# Neural-network predictions for real and hypothetical materials

ML-r2SCAN+rVV10 predicts that Zn2OSe [I-42d] has a bulk modulus K of 100 GPa.
ML-DFT (r2SCAN) gives Ca2C20F3 [Pmmm] a bulk modulus K of 131 GPa.
ML-DFT (r2SCAN) gives the (310) facet of AgZn3InS5 [C2221] an ionization energy of 6.07 eV.
ML-r2SCAN with HSE06 band edges predicts that Ga on Ge's site in GeSiS4 [I-4] (remark: further charges may be stable) has a (0/-1) defect level above the top of the valence band of 0.92 eV.